Surrogate-model predictions

crystal & method & remark & work of separation [J/m2] \\
\hline
hexagonal MgB$_{2}$(10-10) on an orthorhombic Zn$_{2}$PN$_{3}$(100) substrate & ML-predicted r²SCAN+rVV10 & this method failed a lab check: work of separation & 2.6 \\
tetragonal TaRu(110) on a cubic FeNi$_{3}$(100) substrate & ML-predicted r²SCAN+rVV10 & - & 5.2 \\
orthorhombic CaSc$_{2}$O$_{4}$(100) on a hexagonal MoTe$_{2}$(0001) substrate & ML-predicted r²SCAN+rVV10 & - & 0.4 \\
tetragonal TiGa$_{3}$(112) on a cubic Cu$_{3}$TaTe$_{4}$(100) substrate & ML-predicted r²SCAN+rVV10 & this method failed a lab check: work of separation & 0.9 \\
tetragonal ZnGa$_{2}$Te$_{4}$(100) on a rhombohedral BaTiO$_{3}$(11-20) substrate & ML-predicted r²SCAN+rVV10 & - & 0.2 \\
cubic FeCo(110) on a rhombohedral Ni$_{3}$C(01-12) substrate & ML-predicted r²SCAN+rVV10 & - & 4.1 \\
orthorhombic MoGe$_{2}$(101) on a cubic V$_{3}$Ge(100) substrate & ML-predicted r²SCAN+rVV10 & - & 3.7 \\
trigonal Ta$_{2}$N(0001) on a cubic CoSi$_{2}$(110) substrate & ML-predicted r²SCAN+rVV10 & - & 5.1 \\
cubic HfIr$_{3}$(100) on a tetragonal VNi$_{3}$(001) substrate & ML-predicted r²SCAN+rVV10 & - & 6.3 \\
P-62m SrAs(10-10) on Fddd InOF(101) & ML-predicted r²SCAN+rVV10 & - & 2 \\
rhombohedral MoB$_{2}$(10-11) on a hexagonal Ti(10-10) substrate & ML-predicted r²SCAN+rVV10 & - & 6.1 \\
R-3m Bi2Se3(0001) on F-43m InAs(111)A & ML-predicted r²SCAN+rVV10 & - & 0.6 \\
tetragonal FePd(001) on a hexagonal MgTe(10-10) substrate & ML-predicted r²SCAN+rVV10 & this method failed a lab check: work of separation & 1.2 \\
Ce(001) on Ta-terminated Ta$_{2}$N(10−11) & ML-predicted r²SCAN+rVV10 & this method has passed no lab check, and failed one on pairs that react & 3.8 \\
Cu$_{3}$Au(111) on BaWO$_{4}$(001) & ML-predicted r²SCAN+rVV10 & this method failed a lab check: a work of adhesion's change between two substrates & 0.6 \\
orthorhombic MoGe$_{2}$(100) on an orthorhombic IrGe(101) substrate & ML-predicted r²SCAN+rVV10 & - & 4 \\